Predictions of a model fitted to DFT (not simulated directly).

Task: estimate the ML-r2SCAN with hybrid band edges result for amorphous Pr<sub>0.8</sub>Zr<sub>0.2</sub>O<sub>1.6</sub> on indium phosphide (remark: a learned potential made the glass; this method failed a lab check; 4f levels left out).
Answer: electron barrier 2.42 eV

Task: estimate the ML-r2SCAN and r2SCAN+rVV10 result for Mg<sub>5</sub>SSe<sub>4</sub> (space group I-4m2, No. 119).
Answer: static permittivity 6.6

Q: What does ML-r2SCAN+U+rVV10 give for the (11-22) face of RbPbNpCl<sub>6</sub> (space group P-31c, No. 163)?
A: The ionization potential is 5.41 eV.

Task: estimate the ML-r2SCAN+rVV10 with HSE06 band edges result for tetragonal Zr<sub>5</sub>Te<sub>4</sub>(100) on rhombohedral SnSb<sub>2</sub>Te<sub>4</sub>(0001) (remark: this method failed a lab check).
Answer: electron barrier -0.23 eV

Task: estimate the ML-r2SCAN+rVV10 result for C<sub>8</sub>H<sub>6</sub>Cl<sub>2</sub>CdN<sub>4</sub> (space group P2/c, No. 13).
Answer: mean electron mass 4.9 electron masses

Q: What does ML-r2SCAN+rVV10 with HSE06 band edges give for cubic germanium(100) with a tetragonal silver gallium sulfide (101) overlayer?
A: The valence offset (film less substrate) is -1.43 eV.

Task: estimate the ML-r²SCAN result for amorphous Zr<sub>0.58</sub>Y<sub>0.42</sub>O<sub>0.751</sub>N<sub>0.693</sub> (remark: a learned potential made the glass).
Answer: static dielectric constant 25.0

Q: What does ML-r2SCAN+rVV10 give for Pr<sub>4</sub>AsSe<sub>3</sub> (space group I4/mmm, No. 139)?
A: The energy of formation is -2.09 eV per atom.